Estimated by a model fitted to DFT

{"compound": "film of hexagonal C(0001) on hexagonal NbGe2(0001)", "method": "estimated r²SCAN+rVV10", "interface separation energy [J/m²]": 0.55}
{"compound": "film of hexagonal Os(0001) on hexagonal AgCoO2(0001)", "method": "estimated r²SCAN+rVV10", "remark": "this method failed a lab check: work of separation", "interface separation energy [J/m²]": 2.92}
{"compound": "film of cubic Li(110) on orthorhombic Cr3C(001)", "method": "estimated r²SCAN+rVV10", "interface separation energy [J/m²]": 2.25}
{"compound": "film of hexagonal ThNi2(0001) on cubic NaH(100)", "method": "estimated r²SCAN+rVV10", "remark": "this method failed a lab check: work of separation", "interface separation energy [J/m²]": 1.22}
{"compound": "film of orthorhombic TaIrTe4(001) on tetragonal In(001)", "method": "estimated r²SCAN+rVV10", "interface separation energy [J/m²]": 0.44}
{"compound": "film of tetragonal TiAl3(101) on hexagonal Ru(10-11)", "method": "estimated r²SCAN+rVV10", "interface separation energy [J/m²]": 5.02}
{"compound": "film of cubic Pt(111) on cubic TiTc(100)", "method": "estimated r²SCAN+rVV10", "interface separation energy [J/m²]": 5.25}
{"compound": "film of tetragonal CaO2(001) on orthorhombic K2PtS2(001)", "method": "estimated r²SCAN+rVV10", "interface separation energy [J/m²]": 0.45}